These calculated values have been blurred a little, so none is exact.

The approximate HSE06 number for the binding energy Eb for Fermi energy at the conduction band edge (energy cost of separating the pair) of the complex formed by substitutional zinc on the indium site and an indium vacancy defect in bixbyite In2O3 (remark: Zn_In–v_In(-4) may not be converged) is about -1.15 eV.
Approximate r²SCAN predicts the binding energy Eb for Ge_Si⁻ + Vac_O⁻ ⇌ (Ge_Si-Vac_O)²⁻ (energy cost of separating the pair) for the complex formed by substitutional germanium on the silicon site and an oxygen vacancy defect in alpha-quartz SiO2 (P3221) (remark: the host may rearrange around Ge_Si–v_O(-2)) to be 1.94 eV.
For the binding energy Eb for Cl_S⁰ + F_S⁰ ⇌ (Cl_S-F_S)⁰ (energy cost of separating the pair) for Cl on S's site next to F on S's site in 2H-MoS2 (P63/mmc), the approximate r²SCAN value is about 0.07 eV.
The binding energy Eb for Al_Si⁰ + C_Si⁰ + h⁺ ⇌ (Al_Si-C_Si)⁺ (energy cost of separating the pair) for the complex formed by substitutional aluminum on the silicon site and a carbon antisite on the silicon site in 3C-SiC (remark: Al_Si(0) may not be converged), according to approximate HSE06, is -0.1 eV.
